Estimates, from a fitted model

For each compound: ML-estimated lattice constant a [Å]; ML-estimated melting temperature [K]; ML-estimated thermal conductivity k [W/(cm K)]; ML-estimated formation enthalpy [eV/at.]
HoP2Ru4 (P42/mnm) = 7.9, 2002, 0.107, -0.77
Li4CdAl (F-43m) = 8.7, 683, 0.317, -0.18
rhombohedral FeP3H13Pd3NO6 (R-3) = 9.4, 587, 0.0179, -0.81
cubic FeMnCuAl (Fm-3m) = 6.08, 1343, 0.193, -0.16
rhombohedral ScSn7Ir3 (R-3c) = 7.9, 1584, 0.0259, -0.49
tetragonal Ca1.94Mg0.06SnGe2 (P4/mbm) = 8.4, 1084, 0.130, -0.59
tetragonal TmFeSi (P4/nmm) = 4.04, 1787, 0.072, -0.64
YHfSb (I4/mmm) = 4.19, 2289, 0.107, -0.88